crystal	method	remark	result
AlAsSb (Sb content 12.5%)/InGaP (In content 50%) heterojunction grown on GaAs(001)	ML-HSE06 with spin–orbit coupling	this method failed a lab check	valence band step from In0.5Ga0.5P to AlAs0.875Sb0.125 0.23 eV
CdS/AlGaAs (Al content 43.75%) heterojunction grown on GaAs(110)	ML-HSE06 with spin–orbit coupling	this method failed a lab check	valence band step from Al0.4375Ga0.5625As to CdS -1.15 eV
AlGaAs (Al content 62.5%)/In0.3125Ga0.6875As0.625P0.375 heterojunction grown on Al0.1875Ga0.8125As(001)	ML-HSE06 with spin–orbit coupling	this method failed a lab check	valence band step from In0.3125Ga0.6875As0.625P0.375 to Al0.625Ga0.375As -0.26 eV
GeSn (Sn content 12.5%)/Si0.25Ge0.71875Sn0.03125 heterojunction grown on Si0.75Ge0.25(001)	ML-HSE06 with spin–orbit coupling	this method failed a lab check	valence band step from Si0.25Ge0.71875Sn0.03125 to Ge0.875Sn0.125 0.45 eV
In0.1875Al0.0625Ga0.75As/GaAs on Ge(110)	ML-HSE06 with spin–orbit coupling	this method failed a lab check	valence band step from GaAs to In0.1875Al0.0625Ga0.75As 0.07 eV
In0.625Ga0.375As0.8125P0.1875/In0.75Al0.25As0.5P0.5 heterojunction grown on InP(001)	ML-HSE06 with spin–orbit coupling	this method failed a lab check	valence band step from In0.75Al0.25As0.5P0.5 to In0.625Ga0.375As0.8125P0.1875 0.26 eV
GaAs/AlGaP (Al content 37.5%) heterojunction grown on GaAs(001)	ML-HSE06 with spin–orbit coupling	this method failed a lab check	valence band step from Al0.375Ga0.625P to GaAs 0.52 eV
In0.0625Ga0.9375As0.6875Sb0.3125/In0.375Al0.625As on In0.375Al0.625As(001)	ML-HSE06 with spin–orbit coupling	this method failed a lab check	valence band step from In0.375Al0.625As to In0.0625Ga0.9375As0.6875Sb0.3125 0.65 eV
GaAs/Zn0.8125Mg0.1875S0.125Se0.875 heterojunction grown on GaAs(001)	ML-HSE06 with spin–orbit coupling	this method failed a lab check	valence band step from Zn0.8125Mg0.1875S0.125Se0.875 to GaAs 1.12 eV
In0.3125Ga0.6875As/Ge on InP(110)	ML-HSE06 with spin–orbit coupling	this method failed a lab check	valence band step from Ge to In0.3125Ga0.6875As -0.57 eV
GaAs/AlSb on GaAs(001)	ML-HSE06 with spin–orbit coupling	this method failed a lab check	valence band step from AlSb to GaAs -0.71 eV
InAlP (In content 62.5%)/Al0.3125Ga0.6875As0.625P0.375 heterojunction grown on GaAs(001)	ML-HSE06 with spin–orbit coupling	this method failed a lab check	valence band step from Al0.3125Ga0.6875As0.625P0.375 to In0.625Al0.375P -0.33 eV
AlAsP (P content 31.25%)/InGaP (In content 56.25%) heterojunction grown on GaAs(110)	ML-HSE06 with spin–orbit coupling	this method failed a lab check	valence band step from In0.5625Ga0.4375P to AlAs0.6875P0.3125 -0.23 eV
GaAsSb (Sb content 50%)/InAlAs (In content 12.5%) heterojunction grown on GaAs(001)	ML-HSE06 with spin–orbit coupling	this method failed a lab check	valence band step from In0.125Al0.875As to GaAs0.5Sb0.5 1.11 eV
Cd0.4375Mg0.5625S0.8125Te0.1875/In0.3125Al0.6875As on InP(001)	ML-HSE06 with spin–orbit coupling	this method failed a lab check	valence band step from In0.3125Al0.6875As to Cd0.4375Mg0.5625S0.8125Te0.1875 -0.95 eV
ZnCdSe (Zn content 18.75%)/In0.1875Al0.375Ga0.4375Sb heterojunction grown on GaSb(110)	ML-HSE06 with spin–orbit coupling	this method failed a lab check	valence band step from In0.1875Al0.375Ga0.4375Sb to Zn0.1875Cd0.8125Se -1.45 eV
InGaAs (In content 31.25%)/In0.1875Al0.5625Ga0.25As0.4375Sb0.5625 heterojunction grown on In0.25Ga0.75As(001)	ML-HSE06 with spin–orbit coupling	this method failed a lab check	valence band step from In0.1875Al0.5625Ga0.25As0.4375Sb0.5625 to In0.3125Ga0.6875As -0.40 eV
In0.5Al0.5As0.8125Sb0.1875/InGaAs (In content 50%) heterojunction grown on InP(001)	ML-HSE06 with spin–orbit coupling	this method failed a lab check	valence band step from In0.5Ga0.5As to In0.5Al0.5As0.8125Sb0.1875 0.00 eV
GeSn (Sn content 12.5%)/GaAsSb (Sb content 25%) heterojunction grown on Si0.125Ge0.875(110)	ML-HSE06 with spin–orbit coupling	this method failed a lab check	valence band step from GaAs0.75Sb0.25 to Ge0.875Sn0.125 0.46 eV
In0.375Ga0.625As0.8125Sb0.1875/In0.8125Al0.1875As0.75P0.25 heterojunction grown on InP(001)	ML-HSE06 with spin–orbit coupling	this method failed a lab check	valence band step from In0.8125Al0.1875As0.75P0.25 to In0.375Ga0.625As0.8125Sb0.1875 0.36 eV
In0.6875Al0.3125P/In0.125Ga0.875As on GaAs(001)	ML-HSE06 with spin–orbit coupling	this method failed a lab check	valence band step from In0.125Ga0.875As to In0.6875Al0.3125P -0.61 eV
InAlP (In content 56.25%)/Cd0.375Mg0.625S0.625Se0.125Te0.25 heterojunction grown on InP(001)	ML-HSE06 with spin–orbit coupling	this method failed a lab check	valence band step from Cd0.375Mg0.625S0.625Se0.125Te0.25 to In0.5625Al0.4375P 0.44 eV
In0.5Al0.5As0.625Sb0.375/AlAsSb (Sb content 75%) heterojunction grown on GaAs(001)	ML-HSE06 with spin–orbit coupling	this method failed a lab check	valence band step from AlAs0.25Sb0.75 to In0.5Al0.5As0.625Sb0.375 -0.01 eV
In0.4375Al0.125Ga0.4375P/InGaP (In content 56.25%) heterojunction grown on GaAs(001)	ML-HSE06 with spin–orbit coupling	this method failed a lab check	valence band step from In0.5625Ga0.4375P to In0.4375Al0.125Ga0.4375P -0.09 eV